Pb3CdS4 (C2/m) by ML-r2SCAN meta-GGA => optical dielectric constant calculated with r2SCAN 11.5
orthorhombic ZrCe2S5 (No. 62) by ML-r2SCAN meta-GGA => optical dielectric constant calculated with r2SCAN 8.6